Estimates, from a fitted model

# ML-estimated thermionic work function [electron volts]; ML-estimated thermal conductivity k [W/(m K)]; ML-estimated bulk modulus K [GPa]
KZnN 2.80 6.7 59
OH$_5$Sb$_2$SnBr$_3$ 4.69 0.8 12.2
TlNi$_3$H$_9$ 4.49 24 60
CuAs(GeSe$_3$)$_2$ 5.41 1.3 29.1
La$_{0.05}$Ca$_{0.95}$B$_6$ 2.88 23 166
Zr$_4$Ni$_3$ 3.69 7.8 119
La$_{0.34}$Ca$_{0.66}$B$_6$ 2.63 30 171
SnSbH 4.30 4.6 23.2
SnTi2S6 5.65 3.6 40.9
Te$_2$Sb$_{0.76}$Bi$_{0.24}$Tl 4.77 0.78 35.3
LiBi3Br2O4 5.33 0.9 49.6
Ga0.8In0.2GeTe 4.65 4.9 34.4
Li$_{0.6}$Pr$_{0.4}$B$_{5.87}$ 3.16 43 167
Cr4O2Sb 4.44 3.6 104
GeIr$_2$Se$_6$ 5.28 5.3 65
As$_5$Co$_2$FMg$_5$ 4.26 2.4 67